amorphous 88Ga2O3-12P2O5 (mol%)
functional: ML-r²SCAN+rVV10
remark: a learned potential made the glass
density: 4.73 g/cm³

amorphous As14Ge12Se56S18
functional: ML-r²SCAN+rVV10
remark: a learned potential made the glass
density: 3.87 g/cm³

amorphous Zr14Ge8Te30In48
functional: ML-r²SCAN+rVV10
remark: a learned potential made the glass
density: 6.34 g/cm³

amorphous Ge23Se45In32
functional: ML-r²SCAN+rVV10
remark: a learned potential made the glass
density: 5.53 g/cm³

amorphous P63Fe19Nb18 oxide
functional: ML-r²SCAN+rVV10
remark: a learned potential made the glass
density: 3.25 g/cm³

amorphous Zr17Ge13Te58Se12
functional: ML-r²SCAN+rVV10
remark: a learned potential made the glass
density: 5.32 g/cm³

amorphous 68P2O5-26La2O3-6Ta2O5 (mol%)
functional: ML-r²SCAN+rVV10
remark: a learned potential made the glass
density: 3.84 g/cm³

amorphous Ni37Fe38Nb25
functional: ML-DFT (r2SCAN)
remark: a learned potential made the glass
density: 8.47 g/cm³

amorphous Y67Fe33 oxide
functional: ML-r²SCAN+rVV10
remark: a learned potential made the glass
density: 5.17 g/cm³

amorphous Fe60P18Si19B3
functional: ML-DFT (r2SCAN)
remark: a learned potential made the glass
density: 6.41 g/cm³

amorphous 51.4SiO2-36.9CaO-11.7Al2O3 (mol%)
functional: ML-r²SCAN+rVV10
remark: a learned potential made the glass
density: 2.73 g/cm³

amorphous Zr55Al32Hf13 oxynitride with 41% N
functional: ML-r²SCAN+rVV10
remark: a learned potential made the glass
density: 5.59 g/cm³

amorphous Co59Zr33Hf8
functional: ML-DFT (r2SCAN)
remark: a learned potential made the glass
density: 8.60 g/cm³

amorphous 56.8HfO2-18.3Ta2O5-24.9SiO2 (mol%)
functional: ML-r²SCAN+rVV10
remark: a learned potential made the glass
density: 7.25 g/cm³

amorphous Zn45W23La21Al11 oxide
functional: ML-r²SCAN+rVV10
remark: a learned potential made the glass
density: 6.04 g/cm³

amorphous In48As40Zn12 oxide
functional: ML-r²SCAN+rVV10
remark: a learned potential made the glass
density: 5.74 g/cm³